At the ML-r2SCAN+rVV10 level, KTl2PbCl5 (space group Cmc21) shows a m_e* of 0.70 m_e.

At the ML-r2SCAN+rVV10 level, CaMo3S4 (space group P-1) shows a m_e* of 1.28 m_e.

According to ML-r2SCAN+U+rVV10, RbAgMnCl4 (space group P21/m) has a m_e* of 0.49 m_e.

According to ML-r²SCAN, Sr14In3Sn2Ru3O30 (space group P-1) has a m_e* of 13.6 m_e.

At the ML-r2SCAN+rVV10 level, Cs2Sb (space group Pnma) shows a m_e* of 0.69 m_e.

According to ML-r2SCAN+rVV10, ordered Cs2.5Li0.5As (space group P63/mmc) has a m_e* of 0.246 m_e.

At the ML-r2SCAN+rVV10 level, Li3USi2Se6 (space group C2/m) shows a m_e* of 4.6 m_e.

According to ML-r2SCAN+rVV10, MnTl6Sn3Hg2S12 (space group I-42m) has a m_e* of 0.44 m_e.

According to ML-r²SCAN, Cs2K3CrReH15 (space group P4bm) has a m_e* of 1.86 m_e.

At the ML-r2SCAN+rVV10 level, Na2ScCeSe4 (space group P2/m) shows a m_e* of 0.85 m_e.

According to ML-r²SCAN, LaSmC8O8 (space group I41/amd) has a m_e* of 2.20 m_e.

According to ML-r²SCAN, Tl(SO4)F (space group C2/c) has a m_e* of 0.64 m_e.